# Output of a DFT surrogate

Crystal & Symmetry & Case & Functional & Remark & Result \\
\hline
amorphous Hf83Zn17 oxide & - & - & ML-r2SCAN+rVV10 & a learned potential made the glass & formation energy -3.47 eV/atom \\
rhombohedral As & R-3m, #166 & Al as a dilute alloying solute & ML-r2SCAN+rVV10 & - & heat of solution from its element 0.10 eV \\
orthorhombic YMnInSe$_3$ & Pnma, #62 & - & ML-r2SCAN+rVV10 & - & predicted band gap 1.36 eV \\
BiGaIr2S6 & P21/m & Si on Ga's site & ML-DFT-HSE06 & further charges may be stable & transition level above valence band (+1/0) 1.61 eV \\
Ag3RuO4 & Pnma & (112) surface & ML-DFT-r2SCAN & - & ionization potential 5.46 eV \\
V5Rh6Zn & Immm & - & ML-DFT-r2SCAN & - & plasma frequency 2.56 eV \\
Pr2Ag6Ge3Mo11O32 & I4/mmm & - & ML-DFT-HSE06 & 4f levels left out & predicted band gap 1.13 eV \\
rhombohedral Ba$_3$HfScPdO$_9$ & R3m, #160 & - & ML-r2SCAN+rVV10, from the Fermi surface & - & mean plasma frequency 1.00 eV \\